Learned estimates of DFT results.

- InP₃/SiGe(110) Schottky contact: ML-r2SCAN meta-GGA interfacial energy σ 0.7 J/m2